{"formula": "Ag2Pa2Cs6TeS17", "sg": "P2, #3", "xc": "ML-r2SCAN+rVV10", "formation energy [eV per atom]": -1.1}
{"formula": "Nb2O5", "sg": "Cmcm", "case": "Cl on O's site", "xc": "ML-r2SCAN+rVV10 with HSE06 band edges", "remark": "further charges may be stable", "transition level ε(+/0) measured from the VBM [eV]": 3.7}
{"formula": "Si0.125Ge0.875/Si0.09375Ge0.875Sn0.03125 heterojunction, pseudomorphic on Si(001)", "xc": "ML-HSE06 + SOC", "remark": "this method failed a lab check", "barrier height for electrons going from Si0.125Ge0.875 to Si0.09375Ge0.875Sn0.03125 [eV]": 0.0}
{"formula": "amorphous PbO–ZrO2 (66 mol% PbO, 34 mol% ZrO2)", "xc": "ML-r2SCAN", "remark": "a learned potential made the glass", "εs": 22}
{"formula": "SiGe(110) with a TiZn2 overlayer", "xc": "ML-r2SCAN with HSE06 band edges", "remark": "this method failed a lab check", "Schottky barrier Φn [eV]": 0.5}
{"formula": "Li2Nd2CuB3O9", "sg": "Ima2, #46", "xc": "ML-r2SCAN", "remark": "4f levels left out", "estimated Eg [eV]": 2.4}
{"formula": "PbZnCoF6", "sg": "P-31c", "xc": "ML-r2SCAN+U", "K0 [GPa]": 77}
{"formula": "RbNdP4O12", "sg": "P21/c", "xc": "ML-r2SCAN", "shear modulus of elasticity [GPa]": 29}
{"formula": "Ga5SbAs4", "sg": "Cmc2_1, #36", "case": "Vac_As, at the defect's most favorable μ limit", "xc": "ML-r2SCAN with HSE06 band edges", "remark": "further charges may be stable", "formation energy with the Fermi level at midgap [eV]": 2.2}
{"formula": "Ti3Cu4 on SiGe(001)", "xc": "ML-r2SCAN", "interfacial energy γ [J m⁻²]": -0.4}
{"formula": "NdOCl(001)/TaON(11-1)", "xc": "ML-r2SCAN+rVV10 with HSE06 band edges", "remark": "4f levels left out", "barrier height for holes going from NdOCl to TaON [eV]": -1.0}
{"formula": "(201)-oriented RuLa5Ge2 surface", "sg": "Pbam, #55", "xc": "ML-r2SCAN", "surface formation energy [J m⁻²]": 0.8}
{"formula": "YbSrGe4N7", "sg": "P6_3mc, #186", "xc": "ML-r2SCAN", "CBM effective mass [mₑ]": 9}
{"formula": "CuAuIn2S4", "sg": "Fmm2", "xc": "ML-r2SCAN", "clamped-ion dielectric permittivity ε(∞)": 7.5}
{"formula": "Ba2SrCaMg2As4", "sg": "P1", "case": "Ca and Ba on each other's sites, charge: 0", "xc": "ML-r2SCAN+rVV10", "E_f (close antisite pair) [eV]": 0.3}
{"formula": "AuNa2BrO2F4", "sg": "P-1, #2", "xc": "ML-r2SCAN", "static dielectric constant ε0": 4.7}
{"formula": "AlNaPH", "sg": "P6_3mc, #186", "xc": "ML-r2SCAN", "estimated Eg [eV]": 2.7}
{"formula": "InGaP2(001) with a Hf3Si2 overlayer", "xc": "ML-r2SCAN", "interfacial energy γ [J m⁻²]": 0.1}
{"formula": "Al2Be8Sb2Te5Se3", "sg": "Pmmm, #47", "case": "N_Te, at the defect's most favorable μ limit", "xc": "ML-r2SCAN with HSE06 band edges", "remark": "further charges may be stable", "formation energy with the Fermi level at midgap [eV]": 2.3}
{"formula": "RuMgB14", "sg": "Imma, #74", "xc": "ML-r2SCAN", "hole effective mass mp* [mₑ]": 1.0}
{"formula": "Zn2Sn2SbAs3", "sg": "C2", "case": "(210) surface", "xc": "ML-r2SCAN+rVV10", "surface formation energy [J m⁻²]": 0.7}
{"formula": "In(101) in contact with Pd2Si(10−11)", "xc": "ML-r2SCAN+rVV10", "remark": "this method failed a lab check", "work of interfacial separation per unit area [J m⁻²]": 1.9}
{"formula": "Ni4MnFe3B4", "sg": "Aem2, #39", "xc": "ML-r2SCAN", "shear modulus of elasticity [GPa]": 126}
{"formula": "BaAl2Te4", "sg": "Cccm", "case": "(130) surface", "xc": "ML-r2SCAN+rVV10", "ionisation energy [eV]": 5.4}
{"formula": "La8H18S4O5", "sg": "C2", "xc": "ML-r2SCAN+rVV10", "hole effective mass mp* [mₑ]": 2.8}
{"formula": "AuZn(110)/MgS(100) contact", "xc": "ML-r2SCAN+rVV10 with HSE06 band edges", "remark": "this method failed a lab check", "Schottky barrier Φn [eV]": 1.7}
{"formula": "amorphous Bi83Zr17 oxynitride with 34% N", "xc": "ML-r2SCAN+rVV10", "remark": "a learned potential made the glass", "formation energy [eV per atom]": -1.3}
{"formula": "1L TiS3/ZrSiTe", "xc": "ML-r2SCAN+rVV10", "unrelaxed work of separation W_sep [J m⁻²]": 0.3}
{"formula": "FeTi2NbO8", "sg": "Cmmm", "xc": "ML-PBEsol+U, on the structure from r2SCAN+U", "clamped-ion dielectric permittivity ε(∞)": 7.7}
{"formula": "Rh3SrB", "sg": "Pm-3m, #221", "xc": "ML-r2SCAN", "remark": "without LO-TO splitting", "highest-frequency Γ mode without LO–TO splitting [cm⁻¹]": 481}
{"formula": "PtMnF4", "sg": "Im-3m, #229", "case": "Vac_F", "xc": "ML-DD-RSH-CAM", "remark": "further charges may be stable", "transition level ε(0/−) measured from the VBM [eV]": 3.6}
{"formula": "Zn7Cr2ReN11", "sg": "I-42m", "case": "(110) surface", "xc": "an ML model of the study of adsorption in HSE06+D4 (starting from r2SCAN's structures)", "E_ads(C) from HSE06+D4 [eV]": 3.4}